Estimated by a model fitted to DFT

## polar orthorhombic HfO2, complex of a P atom occupying an O site and a F interstitial
estimated HSE06 results
binding energy (positive if they attract) (P_O(+1) + F_i(-1) → P_O–F_i(0)): 1.38 eV

## 3C-SiC, Fe at a site normally held by C and the Al-on-Si substitution on neighbouring sites
ML-HSE06 results
fixed-charge binding energy for Al_Si(-1) + Fe_C(+1) → Al_Si–Fe_C(0): 0.93 eV

## bulk hexagonal BN, Ge_B-Cr_i complex
estimated HSE06 results
binding energy (attraction positive) for Ge_B(+1) + Cr_i(+2) → Ge_B–Cr_i(+3): -1.61 eV